crystal, method, remark, average cation coordination number
amorphous Zr94La6 oxide, ML-r2SCAN+rVV10, a learned potential made the glass, 6.60
a-La-Si-Ca-O (cation ratio La:Si:Ca = 65:23:12), ML-r2SCAN+rVV10, a learned potential made the glass, 6.09
amorphous Al78Ta22 oxide, ML-r2SCAN+rVV10, a learned potential made the glass, 4.89
amorphous Zr58Sc30Ni7La5 oxide, ML-r2SCAN+rVV10, a learned potential made the glass, 6.28
a-Si24.2Ca13.8Y5.2O30.1N26.7, ML-r2SCAN+rVV10, a learned potential made the glass, 4.93
a-Si-Nb-Y-O (cation ratio Si:Nb:Y = 48:28:24), ML-r2SCAN+rVV10, a learned potential made the glass, 5.04
a-Hf35.1Zr1.5O43.7N19.7, ML-r2SCAN+rVV10, a learned potential made the glass, 6.11
a-Ta-Sc-La-Si-O (cation ratio Ta:Sc:La:Si = 42:26:26:6), ML-r2SCAN+rVV10, a learned potential made the glass, 6.21
amorphous Zr29Ti29Lu27Y15 oxide, ML-r2SCAN+rVV10, a learned potential made the glass, 6.22
amorphous Y54Te46 oxide, ML-r2SCAN+rVV10, a learned potential made the glass, 5.37
amorphous In56Sc44 oxide, ML-r2SCAN+rVV10, a learned potential made the glass, 5.70
a-Nb19.9Zr6.5Hf6.2O51.9N15.5, ML-r2SCAN+rVV10, a learned potential made the glass, 5.85
a-Al17Si15.7La8.7O35.7N22.8, ML-r2SCAN+rVV10, a learned potential made the glass, 4.72
a-Ta-Al-Sr-O (cation ratio Ta:Al:Sr = 61:25:14), ML-r2SCAN+rVV10, a learned potential made the glass, 5.62
amorphous Hf70Ta30 oxynitride with 14% N, ML-r2SCAN+rVV10, a learned potential made the glass, 6.14
amorphous Sn50Zn29Nb21 oxide, ML-r2SCAN+rVV10, a learned potential made the glass, 5.43